Task: estimate the ML-HSE result for K2CoSe2 (P4/mnc).
Answer: predicted band gap 2.9 eV

Q: What does ML-r2SCAN+rVV10 with HSE06 band edges give for the point defect Hg_i in Be3Cd2Hg3Te8 (P-43m) (in the growth that favours it most) (remark: further charges may be stable)?
A: The E_form (EF at midgap) is 1.9 eV.

Q: What does ML-r2SCAN with HSE06's shift give for amorphous (Ta2O5)0.258(Al2O3)0.242(HfO2)0.387(La2O3)0.113 (remark: a learned potential made the glass; this method failed a lab check)?
A: The predicted band gap energy by the Tauc method is 5.1 eV.

Task: estimate the ML-r²SCAN result for the neutral point defect Va_Sc in ScSeO (Pnma) (Sc-rich).
Answer: E_f 8.0 eV

Task: estimate the ML-r²SCAN result for Ca2Hg3CdO6 (P6_3/mcm).
Answer: CBM effective mass 0.5 m0

Q: What does ML-r2SCAN with HSE06 band edges give for interstitial Al in Al17Si2P17 (R3m) (in the growth that favours it most) (remark: further charges may be stable)?
A: The E_form (EF at midgap) is 2.1 eV.

Q: What does ML-r2SCAN+rVV10 give for AlSeI (Pnma)?
A: The hole effective mass is 1.5 m0.

Task: estimate the ML-r2SCAN+U result for LaCu3O6 (P1).
Answer: hole effective mass 7 m0

Task: estimate the ML-r2SCAN+rVV10 result for the (100) surface of Bi7IrAs8S24 (P1) (from the bulk band edges).
Answer: IP 5.4 eV

Task: estimate the ML-r²SCAN result for NaSnTe3O12·H2O (P1).
Answer: predicted band gap 1.0 eV

Task: estimate the ML-r2SCAN+rVV10 with HSE06 band edges result for Zr(0001)/PtTe2 monolayer (remark: this method failed a lab check).
Answer: Schottky barrier height for electrons 1.0 eV

Task: estimate the ML-HSE result for TlPb4LaSe6 (I4_1/amd).
Answer: predicted band gap 0.9 eV

Task: estimate the ML-r²SCAN result for the (10-10) surface of Sm3Mg2In (P-3m1).
Answer: work function φ 3.2 eV

Q: What does ML-r2SCAN+rVV10 give for the neutral point defect Va_Sc in Li3Sc3TiS8 (R-3m) (Sc-rich)?
A: The E_f is 8.2 eV.

Task: estimate the ML-r2SCAN+rVV10 result for CaAg2ReBr8 (P2/m).
Answer: CBM effective mass 4 m0

Q: What does ML-r²SCAN give for Sr7EuSn2O12 (R32)?
A: The enthalpy of formation is -2.8 eV/atom.

Q: What does ML-r²SCAN give for amorphous Se71Ta29 oxide (remark: a learned potential made the glass)?
A: The energy of formation (E_form) is -1.9 eV/atom.

Task: estimate the ML-r2SCAN+rVV10 result for amorphous (SnO2)0.578(In2O3)0.163(MgO)0.217(Ga2O3)0.042 (remark: a learned potential made the glass).
Answer: Young's modulus E 123 GPa

Task: estimate the ML-r²SCAN result for Ac3Sc5O12 (Ia-3d).
Answer: optical dielectric constant 4.0

Q: What does ML-HSE give for Ti on Al's site in Sr2Al2O5 (Ima2) (remark: further charges may be stable)?
A: The trap level Et − Ev (+/0) is 3.1 eV.

Task: estimate the ML-r2SCAN+rVV10 result for Tl4CaCl6 (R-3c).
Answer: hole effective mass 1.8 m0

Task: estimate the ML-r2SCAN+rVV10 result for CoSi2(111)/h-BN monolayer.
Answer: rigid work of separation 0.3 J/m2

Task: estimate the ML-r²SCAN result for ScRu on H-terminated diamond(111).
Answer: interface energy per unit area 0.4 J/m2

Q: What does ML-r2SCAN+rVV10 give for amorphous Ge38Sb21Se41 (at.%) (remark: a learned potential made the glass)?
A: The formation energy relative to the pure elements is -0.1 eV/atom.

Task: estimate the ML-r²SCAN result for Ca2Er3Co5B20 (R-3m) (remark: 4f levels left out).
Answer: predicted band gap 0.0 eV

Task: estimate the ML-r2SCANh result for Mg2Si(CN2)4 (P2_1).
Answer: optical dielectric constant 3.0

Q: What does ML-r²SCAN give for Sc2Nb7V2N12 (Pn-3)?
A: The rigidity modulus is 176 GPa.

Task: estimate the ML-r2SCAN+rVV10 with HSE06 band edges result for a film of cubic TiW(100) [bcc (100)] on orthorhombic P(010) (remark: this method failed a lab check).
Answer: Schottky barrier height for electrons 0.3 eV

Task: estimate the ML-r2SCAN+rVV10 result for Ta3Co (Pm-3n).
Answer: enthalpy of formation -0.1 eV/atom

Q: What does ML-r2SCAN with HSE06 band edges give for Mg on Bi's site in Bi2O3 (P21/c) (in the growth that favours it most) (remark: further charges may be stable)?
A: The E_form (EF at midgap) is 0.8 eV.

Q: What does ML-r²SCAN give for amorphous Si0.54Al0.42Ti0.04O1.56N0.15 (remark: a learned potential made the glass)?
A: The predicted bandgap energy with band tails included is 2.8 eV.

Q: What does ML-HSE06 + spin-orbit coupling give for In0.8125Al0.1875As/AlP0.1875Sb0.8125 on InAs(001) (remark: this method failed a lab check)?
A: The CBM of the second layer relative to the first layer is 0.9 eV.